Estimates for ideal, clean interfaces

ML-predicted r2SCAN+rVV10 run on P4/mmm MnPt(110) on F-43m InP(111)B (remark: this method failed a lab check: work of separation) finished: work of separation = 2.27 J/m²
ML-predicted r2SCAN+rVV10 run on I4/mmm SnF4(001) on P-3m1 La2O3(0001) finished: work of separation = 0.29 J/m²
ML-predicted r2SCAN+rVV10 run on TiIr₃ (110) [Pm3̄m] on top of HfMo₂ (110) [Fd3̄m] finished: work of separation = 6.47 J/m²
ML-predicted r2SCAN+rVV10 run on Hf₃Te₂ (001) [I4/mmm] on top of NiSi₂ (111) [Fm3̄m] finished: work of separation = 0.45 J/m²